# ML estimates for materials that may not exist (not simulated directly)

crystal & space group & method & remark & result \\
\hline
AgMg (110)/B-terminated Ta$_2$B (001) (CuAl2 structure) interface & - & ML-r²SCAN+rVV10 & this method failed a lab check & interfacial cleavage energy 2.67 J/m^2 \\
TiSeS & P-3m1 & ML-r²SCAN+rVV10 & - & estimated energy band gap 0.00 eV \\
P42/mnm RuO2(100) on Fm-3m Li2S(110) & - & ML-r²SCAN+rVV10 & this method failed a lab check & work of separation (WoS) 1.26 J/m^2 \\
Mo (110)/YF$_3$ (001) (β-YF3 structure) interface & - & ML-r²SCAN+rVV10 with HSE06 band edges & - & n-type Schottky barrier 3.73 eV \\